- Tm4Ir7Ge6 [Im-3m]: ML-DFT-r2SCAN (remark: 4f moments left out) fractional change in magnetic moment per fractional change in volume 1.33
- full-Heusler Ru2TiSi: ML-DFT-r2SCAN fractional change in magnetic moment per fractional change in volume 4.02
- Ag2PtCr2O6 [R3m, #160]: ML-r²SCAN+U fractional change in magnetic moment per fractional change in volume 0.25
- Ni5In [Cmmm, #65]: ML-DFT-r2SCAN fractional change in magnetic moment per fractional change in volume 1.43
- MgCrO3 [P6_3/mmc, #194]: ML-r²SCAN+U fractional change in magnetic moment per fractional change in volume 0.66
- Sr2La4Fe15O26 [C2/m]: ML-r²SCAN+U fractional change in magnetic moment per fractional change in volume 0.13
- YNi3N2F6 [P-3m1, #164]: ML-r²SCAN+U fractional change in magnetic moment per fractional change in volume 0.36
- Mg2NiRh3Ir4 [P-4m2, #115]: ML-DFT-r2SCAN fractional change in magnetic moment per fractional change in volume 4.69
- BaCr2Se4 [Fd-3m, #227]: ML-DFT-r2SCAN fractional change in magnetic moment per fractional change in volume 0.42
- Sc4ZnNi [P4/mmm, #123]: ML-DFT-r2SCAN fractional change in magnetic moment per fractional change in volume 0.09
- Mn5Pd2Mo [I4/mmm]: ML-DFT-r2SCAN fractional change in magnetic moment per fractional change in volume 0.69
- CrSb2O5C [Pmn2_1, #31]: ML-r²SCAN+U fractional change in magnetic moment per fractional change in volume 0.10